Machine-learning estimates, not calculations

[ML-r2SCAN] TaC, Ta-site O with an adjacent Ta vacancy, rock-salt: migration enthalpy = 5.09 eV
[ML-predicted HSE06] bulk hexagonal BN, nearest-neighbour configuration of an extra Na atom between lattice sites and the B-on-N substitution: binding energy with the Fermi level at the conduction band's bottom = 2.38 eV
[ML-estimated HSE06] monoclinic ZrO2 in P21/c, calcium atom occupying a zirconium site paired with zinc replacing a zirconium atom: complex binding energy with E_F at mid-gap = -0.5 eV
[ML-estimated HSE06] α-Al2O3, Zn_Al-K_i complex: binding energy, neutral complex from neutral partners = 7.75 eV
[ML-HSE06] w-AlN, S_N-W_Al complex: binding energy with pair and constituents neutral = 1.89 eV
[ML-r2SCAN] Si in Fd-3m, Ni(i) in charge state +2, diamond-cubic: activation energy for migration = 0.65 eV
[surrogate HSE06] zinc-blende ZnS, Cd on Zn's site next to Y on Zn's site: binding energy when E_F lies at the valence band's top = -0.02 eV
[estimated HSE06] 4H-SiC in P63mc, cobalt atom at an interstitial site beside phosphorus on the carbon site: complex binding energy, P_C(+1) + Co_i(+1) → P_C–Co_i(+2) = -0.43 eV
[surrogate HSE06] zinc-blende GaP, Be on Ga's site next to a vacancy of P: complex binding energy for total charge 0 = 0.83 eV
[ML-predicted HSE06] B1 MgO, Ge replacing a Mg atom paired with P replacing an O atom (remark: shallow levels aren't counted): ε(+5/+3) above the valence band maximum = 0.52 eV
[estimated HSE06] β-Ga2O3, one B atom in place of a host Ga atom and one Al atom in place of a host Ga atom side by side (remark: shallow levels aren't counted): transition level above valence band (+1/0) = 0.62 eV
[ML-estimated HSE06] rutile SnO2 in P42/mnm, N_O-Re_Sn pair: binding energy (positive if they attract) (N_O(-1) + Re_Sn(+1) → N_O–Re_Sn(0)) = 1.06 eV